Machine-learning estimates, not calculations

crystal & theory & remark & interface separation energy [J/m²] \\
\hline
cubic YIr2(111)/face-centered cubic lead(100) & ML-r²SCAN+rVV10 & - & 2.46 \\
body-centered cubic niobium(110)/tetragonal NbRu(111) & ML-r²SCAN+rVV10 & - & 4.68 \\
β-DyH2(111)/cubic LaNi2(100) & ML-r²SCAN+rVV10 & - & 1.77 \\
Pnma Nb2C(201) on R32 Ni3Se2(10-11) & ML-r²SCAN+rVV10 & - & 2.81 \\
Cmcm ScGe(111) on Fm-3m Xe(100) & ML-r²SCAN+rVV10 & this method failed a lab check: work of separation & 0.17 \\
hexagonal tungsten carbide (10-11)/hexagonal Pt2Si3(10-10) & ML-r²SCAN+rVV10 & - & 3.25 \\
tetragonal titanium trialuminide (001)/tetragonal ditungsten boride (101) & ML-r²SCAN+rVV10 & - & 4.75 \\
monoclinic tantalum trisulfide (10-1)/hexagonal zirconium(10-10) & ML-r²SCAN+rVV10 & - & 3.76 \\
cubic LuPd(100)/cubic Cu3Au(110) & ML-r²SCAN+rVV10 & - & 3.5 \\
Pm-3m NdCd(100) on P42/mnm RuO2(110) & ML-r²SCAN+rVV10 & - & 5.15 \\
orthorhombic vanadium monoboride (010)/cubic cobalt monosilicide (100) & ML-r²SCAN+rVV10 & - & 4.9 \\
hexagonal ruthenium(0001)/cubic spinel zinc thioaluminate (110) & ML-r²SCAN+rVV10 & this method failed a lab check: work of separation & 1.79 \\
cubic gallium nitride (100)/cubic lithium telluride (110) & ML-r²SCAN+rVV10 & - & 1.73 \\
face-centered cubic gold(111)/tetragonal zinc germanium phosphide (110) & ML-r²SCAN+rVV10 & this method failed a lab check: work of separation & 1.61 \\
fcc copper(111)/trigonal silicon ditelluride (10-10) & ML-r²SCAN+rVV10 & - & 1.36 \\
cubic RuGe(100)/cubic lutetium titanate (100) & ML-r²SCAN+rVV10 & - & 0.96 \\